Estimates, from a fitted model

ML-estimated band gap [electronvolts]
P$_{0.1}$As$_{1.9}$Se$_3$ 1.91
triclinic PbBiV$_{0.95}$Al$_{0.05}$O$_5$ (P$\bar{1}$, #2) 2.69
BMg2H7Ni0.92Pd0.08 2.69
AlO2H6SeBr3 4.76
dicesium selenide 3.26
Zn$_{0.78}$Co$_{0.22}$O 3.20
Mg$_2$Ga$_2$O$_2$Se$_3$ 2.93
Cs$_3$P$_{0.94}$V$_{0.06}$W$_3$O$_{13}$ 3.17
Cd$_{0.85}$Zn$_{0.15}$SnAs$_2$ 0.34
Ho$_2$Te$_4$SeO$_{14}$ 3.87
K$_2$CuH$_2$S$_2$O$_9$ 3.24
K3Tm3Zn3Tl2Se10 2.12
Sb$_2$S$_{0.02}$Se$_{2.98}$ 1.15
Cs$_2$AgBi$_{0.56}$Sb$_{0.44}$Br$_6$ 2.15
CsAs(ClO$_4$)$_2$ 6.01
Al1.95In0.05Te3 1.91
HfS$_{1.59}$Te$_{0.41}$ 1.13
Rb$_{1.8}$K$_{4.2}$Cl$_4$O 4.00
Cd$_{0.87}$Hg$_{0.13}$Se 1.20
tetragonal RbAl$_2$AsSe$_2$ (I$\bar{4}$m2, #119) 2.24
Ir0.3Mo0.7F5 2.24
Zr$_{0.96}$Ti$_{0.04}$S$_3$ 1.93
Ga2GeSe5 2.07
Mg$_3$Fe$_2$Cl$_2$O$_5$ 2.10